Ti4O5 (101)/orthorhombic perovskite barium titanate (100) interface; ML-r2SCAN+rVV10 with HSE06 band edges (remark: this method failed a lab check); Schottky barrier height for electrons: 0.3 eV
ZrRh3 (111)/AlGa3N4 (010) [wurtzite (11-20)] interface; ML-r2SCAN+rVV10 with HSE06 band edges (remark: this method failed a lab check); Schottky barrier height for electrons: 1.6 eV
zirconium dihydride (101)/lutetium sulfide (110) [Ia-3] interface; ML-r2SCAN+rVV10 with HSE06 band edges (remark: this method failed a lab check); Schottky barrier height for electrons: 0.6 eV
Sc5Si3 (10-10)/barium selenide (100) interface; ML-r2SCAN+rVV10 with HSE06 band edges (remark: this method failed a lab check); Schottky barrier height for electrons: 0.1 eV
P63/mmc AlTi4N3(0001) on Fm-3m NaCl(100); ML-r2SCAN+rVV10 with HSE06 band edges (remark: this method failed a lab check); Schottky barrier height for electrons: 0.8 eV
tantalum nitride (10-10) [P-6m2]/triclinic HZO (001) [baddeleyite (001)] interface; ML-r2SCAN+rVV10 with HSE06 band edges (remark: this method failed a lab check); Schottky barrier height for electrons: 2.2 eV
P63/mmc Ta4AlC3(0001) on R-3c AlF3(0001); ML-r2SCAN+rVV10 with HSE06 band edges (remark: this method failed a lab check); Schottky barrier height for electrons: 2.9 eV
tetragonal yttrium disilicide (101)/hafnium disulfide (0001) interface; ML-r2SCAN+rVV10 with HSE06 band edges (remark: this method failed a lab check); Schottky barrier height for electrons: 0.3 eV
tungsten mononitride (0001)/SrAu2O4 (101) interface; ML-r2SCAN+rVV10 with HSE06 band edges (remark: this method failed a lab check); Schottky barrier height for electrons: 1.3 eV
hafnium (10-10)/xenon (100) interface; ML-r2SCAN+rVV10 with HSE06 band edges (remark: this method failed a lab check); Schottky barrier height for electrons: 2.3 eV
magnesium (0001)/tribarium silicate (001) interface; ML-r2SCAN+rVV10 with HSE06 band edges (remark: this method failed a lab check); Schottky barrier height for electrons: 2.4 eV
Im-3m Nb(110) on F-43m BP(110); ML-r2SCAN+rVV10 with HSE06 band edges (remark: this method failed a lab check); Schottky barrier height for electrons: 1.0 eV